Neural-network predictions for possibly hypothetical materials (not calculations).

Compound  Space group  System  Functional  Remark  Result
amorphous W69C31  -  -  ML-r²SCAN  a learned potential made the glass  mass density ρ$_m$ 16.12 g/cm3
tetragonal zirconium titanium thallium oxide ZrTi$_2$Tl$_4$O$_8$  P-4m2  at a temperature of 300 K  ML-r²SCAN  -  isotopically pure lattice thermal conductivity 1.01 W m⁻¹ K⁻¹
monolayer GaTe in contact with Co (0001)  -  -  ML-r2SCAN+rVV10 with HSE06 band edges  this method failed a lab check  Schottky barrier height for electrons 0.57 eV
orthorhombic sodium molybdenum sulfide Na$_2$MoS$_4$  Pnma  neutral V$_\text{S}$ defect, S-rich regime  ML-r²SCAN  -  defect formation enthalpy ΔH$_f$ 2.48 eV
cubic zirconium boride Zr$_{32}$B$_{31}$(1 1 1) slab  Pm-3m  -  an ML model of the study of adsorption in HSE06+D4 (starting from r2SCAN's structures)  -  HSE06+D4 adsorption energy of hydrogen -1.52 eV
(Ta$_2$O$_5$)$_{0.516}$(TiO$_2$)$_{0.438}$(La$_2$O$_3$)$_{0.047}$ glass  -  -  ML-r2SCAN with HSE06's shift  a learned potential made the glass; this method failed a lab check  estimated Tauc bandgap E$_g$ 4.38 eV
hexagonal cesium lanthanum sulfide CsLaS$_2$  P6$_3$/mmc  -  ML-GW (G₀W₀@r2SCAN)  -  estimated bandgap 4.07 eV
trigonal Ca$_2$YCd$_2$Bi$_4$Au  P3m1  -  ML-r²SCAN  -  E$_f$ -0.66 eV atom⁻¹
Ca4SnTe5  P21/m  -  ML-r²SCAN  -  estimated bandgap 1.51 eV
Hf8Ti4Nb3N9  Cmmm  -  ML-r²SCAN  -  bare plasma frequency ω$_{pl}$ 3.46 eV
tetragonal Cu$_2$ZnGeSe$_4$  I-42m  Cu$_\text{Zn}$ defect, growth conditions giving the lowest defect formation energy  ML-r2SCAN with HSE06 band edges  further charges may be stable  formation energy with the Fermi level at midgap 0.10 eV
Mg6Zr2C  R-3m  -  ML-r²SCAN  -  estimated bandgap 0.00 eV
Sn (100) bonded to La-terminated La$_2$SiO$_5$ (010)  -  -  ML-r2SCAN+rVV10 with HSE06 band edges  -  Schottky barrier height for electrons 2.42 eV
orthorhombic Hf-Co-Au compound HfCo$_5$Au$_6$  Cmmm  -  ML-r²SCAN  -  bare plasma frequency ω$_{pl}$ 3.94 eV
Hg$_x$Mg$_{1-x}$S (x = 0.5625)/GaP heterojunction on InP(001)  -  -  ML-HSE06 + spin-orbit coupling  this method failed a lab check  valence band step from the second layer to the first layer -1.02 eV
glassy Mo$_{49}$Zr$_{41}$P$_{10}$  -  -  ML-r²SCAN  a learned potential made the glass; the modulus is about 15% above a fully relaxed glass's  Young's modulus 118 GPa
monoclinic zinc manganese oxide ZnMn$_2$O$_3$  C2/m  -  ML-r²SCAN  -  electronic contribution to the dielectric constant from r2SCAN 5.06
triclinic TiCu$_3$Si$_8$Ni$_{12}$  P1  -  ML-HSE  -  estimated bandgap 0.00 eV
rhombohedral silver manganese hafnium chloride Ag$_2$MnHf$_6$Cl$_{18}$  R-3  -  ML-HSE  -  ion-clamped dielectric constant 4.42
orthorhombic SrSc$_4$Ge$_5$O$_{17}$  Cmcm  -  ML-r2SCAN0  -  ion-clamped dielectric constant 3.17
Cu4SiN8  I41/a  Si vacancy  ML-HSE  further charges may be stable  (0/-) level relative to the valence band maximum 0.86 eV
orthorhombic rubidium beryllium aluminum telluride RbBe$_2$AlTe$_4$  Pmn2$_1$  -  ML-r2SCAN+rVV10  -  bulk modulus 36.1 GPa
monoclinic Sr$_2$HfO(PO$_4$)$_2$  Cc  -  ML-r²SCAN  -  electron band mass 1.65 mₑ
film of orthorhombic NiSi (111) on tetragonal BiOF (001)  -  -  ML-r2SCAN+rVV10 with HSE06 band edges  this method failed a lab check  Schottky barrier height for electrons 0.55 eV